Neural-network predictions for known or invented materials (not first-principles results)

[ML-DFT-r2SCAN] Li2ThPd5 (space group I4/mmm): formation enthalpy = -0.68 eV atom⁻¹
[ML-DFT-r2SCAN] YFe6In6 (space group Immm): plasma frequency = 3.21 eV
[an ML model of a dielectric-dependent hybrid with spin–orbit coupling] β-AlGaO3–β-In0.25Al0.75GaO3 heterointerface on a (010) β-Al1.25In0.25Ga0.5O3 substrate (remark: this method failed a lab check): band offset VBM(β-AlGaO3) − VBM(β-Al0.75In0.25GaO3) = -0.04 eV
[ML-r2SCAN+rVV10] Mo(110)/Al-terminated Ti2AlC(0001) stack (remark: this method failed a lab check): W_sep = 4.26 J/m^2
[ML-DFT-r2SCAN] TiSnBO3As (space group P3), neutral As vacancy, As-rich: formation enthalpy = 3.12 eV
[ML-DFT-r2SCAN] beta-K2SO4-type K2SeO4, (010) face: adsorption energy of CO calculated with the r²SCAN functional = -0.34 eV
[ML-DFT-r2SCAN] Sc8Ti9TaB36 (space group R-3m), (10-11) surface: surface energy = 3.37 J/m^2
[ML-DFT-r2SCAN] NiZnO2 (space group Pnma): αV/3 at 300 K = 10.1 10⁻⁶/K
[ML-r2SCAN with HSE06's shift] amorphous Pb78Te13Se9 oxide (remark: a learned potential made the glass; this method failed a lab check): estimated Tauc optical gap = 2.98 eV
[ML-DFT-r2SCAN] amorphous Se74As17Sb7Ge2 (remark: a learned potential made the glass): zero-frequency dielectric constant = 12.0
[ML-DFT-r2SCAN] BaRa3Pa4N4O8 (space group Pm): bulk modulus K = 112 GPa
[ML-r2SCAN+rVV10] ordered Hf0.5Zr0.5Te2Se (space group P-1), (1-11) face: surface energy = 0.26 J/m^2
[ML-DFT-r2SCAN] NaPdGaF6 (space group P312): estimated Eg = 2.51 eV
[ML-r2SCAN+rVV10] cotunnite SrF2, (201) face: surface energy = 0.75 J/m^2
[ML-DFT-r2SCAN] CsZrSc2TeSe (space group F-43m): bulk modulus K = 48.8 GPa
[ML-r2SCAN with HSE06's shift] amorphous Hf66W20Si14 oxide (remark: a learned potential made the glass; this method failed a lab check): estimated Tauc optical gap = 4.26 eV
[ML-r2SCAN with HSE06 band edges] IrSn2/α-Ga2O3(11-20) interface (remark: this method failed a lab check): n-type barrier height = 0.82 eV
[ML-DFT-r2SCAN] AuAl2 on InAlP2(001): interfacial energy = 0.81 J/m^2
[ML-r2SCAN+U, with HSE06's ε∞] LaAlGe2O7 (space group P21/c): εs = 10.6
[ML-DFT-r2SCAN] V3MnGa2C2 (space group P3m1): shear modulus = 120 GPa
[ML-DFT-r2SCAN] NdSc2O4Cl (space group P4/mmm), neutral V_Sc center, scandium-rich environment: formation enthalpy = 13.50 eV
[ML-DFT-r2SCAN] Ba3MoO6 (space group Fm-3m), evaluated at temperature T = 300 K: lattice contribution to thermal conductivity in the isotopically pure limit = 2.02 W m⁻¹ K⁻¹
[an ML model of an optimally tuned hybrid] SrHf3MgSiN6O25 (space group Pnma): estimated Eg = 7.81 eV
[ML-DFT-r2SCAN] Mg4BeTi10O25 (space group Cmme): electronic dielectric permittivity εel (r2SCAN meta-GGA) = 4.71
[ML-r2SCAN+rVV10 with HSE06 band edges] Fm-3m LaSe(100) on F-43m AlSb(111)B, fit 2 (remark: this method failed a lab check): n-type barrier height = 0.80 eV
[ML-r2SCAN+rVV10] amorphous Si23Ti25Sb4Se48 (remark: a learned potential made the glass): density = 3.97 g/cc
[ML-r2SCAN+rVV10 with HSE06 band edges] RuAl(110) on InTaO4(010) (wolframite structure): n-type barrier height = 1.58 eV
[ML-r2SCAN+rVV10] Ta6S(10-1) covered by Bi2Te2S(0001) (remark: this method failed a lab check): W_sep = 1.95 J/m^2
[ML-r2SCAN+rVV10 on a learned potential's paths] Mo2Se5 (space group R-3m), migration of the Se vacancy, path: the easiest: barrier height for migration = 1.17 eV
[ML-r2SCAN+rVV10] 1L BiOI supported on TiC(100): work of separation without relaxation = 0.33 J/m^2
[ML-r2SCAN+rVV10] P-31m CdAs2O6(10-10) on P-31m CaSb2O6(11-20) (remark: this method failed a lab check): W_sep = 1.59 J/m^2
[ML-r2SCAN+rVV10 with HSE06 band edges] CrGeTe3(0001) on a Sr4As2O(101) substrate, fit 2: band offset VBM(CrGeTe3) − VBM(Sr4As2O) = -0.28 eV